These calculated values have been blurred a little, so none is exact.

At the approximate r2SCAN meta-GGA level, the Em (3D, upper bound) for Ag hopping between interstitial positions in wurtzite beryllium monoxide (P63mc, hexagonal, q=+1) (remark: In r2SCAN a form with the displaced host atom further from the guest, or the host further rearranged, lies up to 0.2 eV below the lowest compact form) is about 1.3 eV.
Evaluating the diffusion barrier in the (2 0 -1) plane (upper limit) for W migration by the interstitial mechanism in Ga2O3 (C2/m, β-phase, charge +6) (remark: r2SCAN's barrier changed by +0.30 eV from the smaller supercell to the larger, so it may not be converged in the cell's size; The r2SCAN search in 90 sites also met a path whose top is at only about 1.7 eV) with approximate r2SCAN meta-GGA gives 3.4 eV.
The short answer is that the approximate r2SCAN meta-GGA diffusion barrier in the (0 1 0) plane (upper limit) for Si hopping between interstitial positions in polar orthorhombic hafnium dioxide (Pca21, orthorhombic, q=0) is 1.39 eV.
If approximate r2SCAN meta-GGA is used for diffusion of Ti-site Au via Ti vacancies in hcp titanium (P63/mmc, hexagonal), the resulting Em (3D, upper bound) is about 1.3 eV.
The Em (3D, upper bound) obtained with approximate r2SCAN meta-GGA for K hopping between interstitial positions in monoclinic zirconium oxide (P21/c, monoclinic, q=+1) is 2.6 eV.
The approximate r2SCAN meta-GGA Em (3D, upper bound) for Ca hopping between interstitial positions in ordered ferroelectric Hf0.5Zr0.5O2 (Pc, monoclinic, q=+2) (remark: r2SCAN's barrier changed by +0.34 eV from the smaller supercell to the larger, so it may not be converged in the cell's size) is 2.77 eV.
With the approximate r2SCAN meta-GGA functional, the Em (3D, upper bound) for diffusion of Ge-site La via Ge vacancies in rutile germanium oxide (P42/mnm, tetragonal, q=-5) works out to about 2.98 eV.
For the Em (3D, upper bound) for Zr migration by the interstitial mechanism in TiO2 (P42/mnm, rutile, charge +4) (remark: In r2SCAN a form with the displaced host atom further from the guest, or the host further rearranged, lies up to 0.5 eV below the lowest compact form), the approximate r2SCAN meta-GGA value is 1.24 eV.
For Br hopping between interstitial positions in polar orthorhombic hafnium dioxide (Pca21, orthorhombic, q=+1), the approximate r2SCAN meta-GGA diffusion barrier in the (0 1 0) plane (upper limit) is 1.1 eV.
For Fe hopping between interstitial positions in rutile titanium(IV) oxide (P42/mnm, tetragonal, q=+3, unpaired electrons: 3) (remark: The test that the top is a first-order saddle didn't settle; If the spin changes on the way, to 5 unpaired electrons, the barrier in r2SCAN could be as low as 0.20 eV; In HSE06 the form with 5 unpaired electrons is 0.30 eV lower, and its own barrier is 0.24 eV), the Em (3D, upper bound) at the approximate r2SCAN meta-GGA level of theory is about 1.7 eV.
In this work, the Em (3D, upper bound) for B migration by the interstitial mechanism in SnO2 (P42/mnm, rutile, charge +3) at the approximate r2SCAN meta-GGA level is 2.6 eV.
The diffusion barrier in the (0 1 0) plane (upper limit) for Mg hopping between interstitial positions in ordered ferroelectric Hf0.5Zr0.5O2 (Pc, monoclinic, q=+2), according to approximate r2SCAN meta-GGA, is 2.53 eV.
The approximate r2SCAN meta-GGA prediction for the Em (3D, upper bound) of Fe migration by the vacancy mechanism in Al2O3 (C2/m, θ-phase, on Al's site, paired with a vacancy of Al, charge -3, unpaired electrons: 5) is 3.26 eV.
[approximate r2SCAN meta-GGA] The Em (3D, upper bound) for Ca hopping between interstitial positions in monoclinic hafnium dioxide (P21/c, monoclinic, q=+2) is about 2.63 eV.
